Formula; Symmetry; System; Theory; Workfunction [eV]
Zr2Au2Al; P4/mbm; (301) surface plane; ML-DFT-r2SCAN; 4.02
Co5Ni2; I4/mmm; (107) surface plane; ML-DFT-r2SCAN; 4.94
Ga3Al; Cm; (010) surface plane; ML-DFT-r2SCAN; 4.40
Ba2Sn; P4_2/mnm; (110) surface plane; ML-DFT-PBEsol; 2.26
Sc2GeSe; P63/mmc; (10-11) surface; ML-DFT-r2SCAN; 3.63
Mg3Ni3Ta2; Pmmm; (111) surface plane; ML-DFT-r2SCAN; 3.84
NiNb4Te8; P63/mmc; (0001) surface; ML-r2SCAN+rVV10; 4.78
LuSi; Cmcm; (010) surface plane; ML-r2SCAN+D4; 2.51
InAu2Ge2; C2/m; (40-1) surface plane; ML-r2SCAN+rVV10; 4.46
LaGa3Pt2; Cmmm; (130) surface; ML-DFT-r2SCAN; 3.82
MnNiAs2; C2/m; (11-1) surface; ML-DFT-r2SCAN; 4.83
TiAl3V3B12; Pm-3m; (310) surface plane; ML-DFT-r2SCAN; 4.45
Zr2Au; I4/mmm; (101) surface plane; ML-DFT-r2SCAN; 3.56
Th3InC2; P6_3/mmc; (11-23) surface plane; ML-DFT-r2SCAN; 2.89
TiNi6Pd; P4/mmm; (111) surface plane; ML-DFT-r2SCAN; 4.54
CaIrZn; Pnma; (101) surface; ML-DFT-r2SCAN; 2.83